Output of a DFT surrogate for materials that may not exist (not calculations).

ML-r2SCAN+U run on La2NiO4 [Immm] finished: vibrational free energy at 50 K = 50.0 meV/atom
ML-r2SCAN+U run on FeSe3O9 [Cc, monoclinic] finished: vibrational free energy at 50 K = 69.1 meV/atom
ML-r2SCAN+rVV10 run on CsAgMoS4 [P2, monoclinic] finished: vibrational free energy at 50 K = 33.0 meV/atom
ML-r²SCAN run on K6CuB4O10 [P-1] finished: vibrational free energy at 50 K = 81.3 meV/atom
ML-r2SCAN+U run on V3NbO6 [R3] finished: vibrational free energy at 50 K = 67.4 meV/atom
ML-r²SCAN run on Rb2CrO4 [C2/m, monoclinic] finished: vibrational free energy at 50 K = 59.1 meV/atom
ML-r²SCAN run on CaSi2O5 [C2/c, monoclinic] finished: vibrational free energy at 50 K = 93.5 meV/atom
ML-r²SCAN run on Ba2Sr3Ac10H20S10 [P21212, orthorhombic] finished: vibrational free energy at 50 K = 84.8 meV/atom
ML-r²SCAN run on HCu3Rh4O12 [Im-3, cubic] finished: vibrational free energy at 50 K = 81.0 meV/atom
ML-r²SCAN run on Sr6ZrO8 [Fm-3m] finished: vibrational free energy at 50 K = 47.3 meV/atom
ML-r²SCAN run on NaBSe2 [R3c, rhombohedral] finished: vibrational free energy at 50 K = 44.8 meV/atom
ML-r²SCAN run on wurtz-stannite Ag2CdSiS4 finished: vibrational free energy at 50 K = 36.9 meV/atom